Within ML-r2SCAN+rVV10, double-layer Co(OH)2 (remark: this method failed a lab check) is found to have a work of adhesion (Wad) of 0.62 J/m^2.
Within ML-r2SCAN+rVV10, bilayer V2PdS6 (remark: this method failed a lab check) is found to have a work of adhesion (Wad) of 0.37 J/m^2.
double-layer WO3 was studied in ML-r2SCAN+rVV10 (remark: this method failed a lab check), where its work of adhesion (Wad) equals 0.42 J/m^2.
double-layer FeSe2 was studied in ML-r2SCAN+rVV10 (remark: this method failed a lab check), where its work of adhesion (Wad) equals 0.42 J/m^2.
double-layer SnPO3F was studied in ML-r2SCAN+rVV10 (remark: this method failed a lab check), where its work of adhesion (Wad) equals 0.31 J/m^2.
double-layer PdSeO3 was studied in ML-r2SCAN+rVV10 (remark: this method failed a lab check), where its work of adhesion (Wad) equals 0.41 J/m^2.
Within ML-r2SCAN+rVV10, double-layer La2PCl2 (remark: this method failed a lab check) is found to have a work of adhesion (Wad) of 0.21 J/m^2.
bilayer VTe2 was studied in ML-r2SCAN+rVV10 (remark: this method failed a lab check), where its work of adhesion (Wad) equals 0.36 J/m^2.
bilayer Mn2ZrSe4 was studied in ML-r2SCAN+rVV10 (remark: this method failed a lab check), where its work of adhesion (Wad) equals 0.33 J/m^2.
bilayer Mn2SiS4 was studied in ML-r2SCAN+rVV10 (remark: this method failed a lab check), where its work of adhesion (Wad) equals 0.33 J/m^2.
double-layer OsS was studied in ML-r2SCAN+rVV10 (remark: this method failed a lab check), where its work of adhesion (Wad) equals 0.46 J/m^2.
bilayer GeO2 was studied in ML-r2SCAN+rVV10 (remark: this method failed a lab check), where its work of adhesion (Wad) equals 0.40 J/m^2.